ML-r2SCAN+rVV10 predicts that C10H12F4I2N2S2 (P2_1/c) has an energy of formation of -0.3 eV/atom.

ML-r²SCAN gives Mn3RhV4 (R-3m) an energy of formation of -0.2 eV/atom.